ML-r2SCAN+rVV10 predicts that melt-quenched amorphous Ti0.45La0.44Hf0.11O1.78 (remark: a learned potential made the glass) has a formation energy per atom (E_form) of -3.63 eV per atom.
ML-r2SCAN+rVV10 predicts that melt-quenched amorphous Ge0.1As0.52Te0.38 (remark: a learned potential made the glass) has a formation energy per atom (E_form) of 0.10 eV per atom.
ML-r2SCAN+rVV10 gives melt-quenched amorphous Ti0.67Ga0.29Ge0.04O1.855 (remark: a learned potential made the glass) a formation energy per atom (E_form) of -2.90 eV per atom.
ML-r2SCAN+rVV10 predicts that melt-quenched amorphous Si0.59Ca0.32La0.09O1.635 (remark: a learned potential made the glass) has a formation energy per atom (E_form) of -3.21 eV per atom.
ML-r2SCAN+rVV10 predicts that amorphous Al37As43Se20 (remark: a learned potential made the glass) has a formation energy per atom (E_form) of -0.55 eV per atom.
ML-r2SCAN+rVV10 gives amorphous Si46Y40B14 oxynitride with 62% N (remark: a learned potential made the glass) a formation energy per atom (E_form) of -2.10 eV per atom.
ML-r2SCAN+rVV10 predicts that melt-quenched amorphous Zn0.61Ga0.34Hf0.05O1.22 (remark: a learned potential made the glass) has a formation energy per atom (E_form) of -1.87 eV per atom.
ML-r2SCAN+rVV10 gives amorphous Zr46La30Al12Nb12 oxide (remark: a learned potential made the glass) a formation energy per atom (E_form) of -3.56 eV per atom.